Surrogate-model predictions

Crystal, Space group, System, Method, Remark, Result
rhombohedral LaAlO3, -, Zr–Zr complex (ZrLa–ZrLa), ML-predicted DFT-HSE06, shallow levels aren't counted, transition level ε(0/2+) measured from the VBM 4.65 eV
o-HfO2, Pca2_1, In–Sc complex (InHf–ScHf), estimated DFT-HSE06, -, E_bind (energy released on pairing) for neutral pair from neutral constituents 0.78 eV
monoclinic ZrO2, P21/c, vacancy of O next to interstitial Co, ML-estimated DFT-HSE06, shallow levels aren't counted, transition level ε(2+/3+) measured down from the CBM 1.88 eV